# Surrogate-model predictions for known or invented materials (not simulated directly)

When triclinic TlCd5S(SH)6F5 (space group P-1) is calculated with ML-DFT-HSE06, the predicted band gap is 2.19 eV.
When orthorhombic KCuBiTe3 (space group Cmcm) is calculated with ML-DFT-HSE06, the predicted band gap is 0.00 eV.
When monoclinic Al6Sb2Se5S (space group Pm) is calculated with ML-DFT-HSE06, the predicted band gap is 2.14 eV.
When monoclinic KLiRhF5 (space group C2/c) is calculated with ML-DFT-HSE06, the predicted band gap is 3.49 eV.
When hexagonal CuBeGaSi2S7 (space group P61) is calculated with ML-DFT-HSE06, the predicted band gap is 3.02 eV.
When triclinic Ti3V6Sn2S14 (space group P-1) is calculated with ML-DFT-HSE06, the predicted band gap is 0.81 eV.
We ran ML-DFT-HSE06 on Na3MnAl4Ge8O24 (space group P2) and found that its predicted band gap is 2.43 eV.
We ran ML-G0W0 with spin-orbit coupling on monoclinic C3H3O3N3 (space group C2/c) and found that its predicted band gap is 7.57 eV.
We ran ML-DFT-HSE06 on C15H12BrFN2O4 (space group P1) and found that its predicted band gap is 3.64 eV.
When Cs11Sb3O13 (space group P-1) is calculated with ML-DFT-HSE06, the predicted band gap is 3.55 eV.
When orthorhombic CsAsSe2S (space group Immm) is calculated with ML-DFT-HSE06, the predicted band gap is 1.75 eV.
When orthorhombic Mg2Ge3O8 (space group Pmn21) is calculated with ML-DFT-HSE06, the predicted band gap is 4.81 eV.